Machine-learning estimates, not calculations

1. GeO2 (space group P42/mnm), Fe migration by the interstitial mechanism, rutile, charge 0: ML-estimated HSE06 migration barrier 0.34 eV
2. C (space group Fd-3m), As hopping via vacancies, diamond-cubic, on C's site, paired with a vacancy of C, charge +2: surrogate r2SCAN rate-limiting migration barrier 8.95 eV
3. SiC (space group F-43m), migration of interstitial indium, 3C, charge +1: ML-r2SCAN migration barrier 2.43 eV
4. Si, diffusing Ni interstitials in charge state +2, diamond-cubic: ML-HSE06 activation energy for migration 0.62 eV
5. Al2O3, As on the O site paired with a O vacancy in the +3 charge state, θ-phase: ML-estimated r2SCAN energy barrier for diffusion (excluding formation) 3.03 eV
6. wurtzite AlN, Mn in interstitial configuration in the +3 charge state: ML-predicted HSE06 migration energy 2.16 eV
7. GaSb (space group F-43m), Ca(i) carrying total charge +2, zinc-blende: ML-HSE06 migration energy 1.24 eV
8. β-Si3N4, Zn(i) with charge 0: ML-predicted HSE06 migration energy 0.12 eV
9. SiO2 (space group P3221), Re migration by the interstitial mechanism, α-quartz, charge +1: estimated HSE06 energy barrier for diffusion (excluding formation) 1.42 eV
10. Si2N2O, interstitial Pd atom in charge state +2, orthorhombic: surrogate r2SCAN activation energy for migration 0.54 eV
11. NiSi2 (space group Fm-3m), Mo hopping via vacancies, fluorite-type, on Si's site, paired with a vacancy of Si: ML-estimated r2SCAN long-range migration barrier 1.87 eV
12. Cu2O, mobile interstitial S with charge +2, cuprite: surrogate r2SCAN migration enthalpy 0.64 eV
13. AlAs, Mo atom at an interstitial site with charge +2, zinc-blende: ML-estimated HSE06 activation energy for migration 1.41 eV
14. La2O3, Br atom at an interstitial site in charge state +1, hexagonal: ML-estimated r2SCAN migration barrier 1.14 eV
15. rutile SnO2, Mo interstitial carrying total charge +2: ML-estimated r2SCAN migration barrier 1.21 eV
16. zinc-blende ZnTe, S_Te bound to a nearest-neighbour Te vacancy, q = -2: ML-estimated r2SCAN hopping barrier for long-range diffusion 2.16 eV